| Formula | Symmetry | Functional | Remark | Highest-frequency Γ mode without LO–TO splitting [cm^-1] |
|---|---|---|---|---|
| Cu2HgO4 | I41/amd | ML-r²SCAN | without LO-TO splitting | 660 |
| rhombohedral AuF3 (gold trifluoride) | R-3c, no. 167 | ML-r²SCAN | without LO-TO splitting | 491 |
| triclinic aluminum platinum fluoride AlPtF6 | P-1, no. 2 | ML-r²SCAN | without LO-TO splitting | 665 |
| triclinic Ca4TiSn3Si4O20 | P-1, no. 2 | ML-PBE0 | without LO-TO splitting | 1018 |
| Mg16ThSi7O32 | P-43m | ML-HSE06 | without LO-TO splitting | 986 |
| tetragonal Ti3Au2 intermetallic | I4/mmm, no. 139 | ML-r²SCAN | without LO-TO splitting | 273 |
| triclinic ZnMnP2O7 | P1, no. 1 | ML-r2SCAN+U | without LO-TO splitting | 1175 |
| CdV2S4 | R3 | ML-r²SCAN | without LO-TO splitting | 373 |
| MgCdSi2As4 | I-4 | ML-r2SCAN+rVV10 | without LO-TO splitting | 398 |
| Ni5Ta3O12 | R-3 | ML-r²SCAN | without LO-TO splitting | 803 |
| rhombohedral lithium thallium sulfide LiTlS2 | R-3m, no. 166 | ML-r²SCAN | without LO-TO splitting | 293 |
| monoclinic hafnium tin fluoride HfSn2F8 | C2/m, no. 12 | ML-r2SCAN+rVV10 | without LO-TO splitting | 586 |
| Sr2MnGe2O7 | P-421m | ML-r2SCAN+U | without LO-TO splitting | 843 |
| trigonal Zn3Rh2 intermetallic | P-3m1, no. 164 | ML-r²SCAN | without LO-TO splitting | 228 |
| triclinic calcium hafnium tantalum oxide Ca3Hf2Ta2O12 | P-1, no. 2 | ML-r²SCAN | without LO-TO splitting | 882 |
| monoclinic ordered Ba0.5Sr0.5RaS2O8 | C2/c, no. 15 | ML-r²SCAN | without LO-TO splitting | 1197 |
| orthorhombic sodium copper plutonium sulfide NaCuPuS3 | Cmcm, no. 63 | ML-r²SCAN | without LO-TO splitting | 312 |
| monoclinic TbTaNbBiH16 | P2_1/m, no. 11 | ML-r2SCAN+rVV10 | without LO-TO splitting | 2023 |
| monoclinic barium titanium vanadium oxide BaTiV2O8 | C2/m, no. 12 | ML-r²SCAN | without LO-TO splitting | 980 |
| Au2ZrSr | Fm-3m | ML-r²SCAN | without LO-TO splitting | 143 |
| triclinic C12H12O3SeW | P-1, no. 2 | ML-r2SCAN+rVV10 | without LO-TO splitting | 3092 |
| triclinic lithium molybdenum oxide Li4MoO5 | P-1, no. 2 | ML-r²SCAN | without LO-TO splitting | 814 |
| Ti5B2Sb | I4/mcm | ML-r²SCAN | without LO-TO splitting | 584 |
| hexagonal CaAl2O4 (calcium monoaluminate) | P6_3, no. 173 | ML-r2SCANh | without LO-TO splitting | 939 |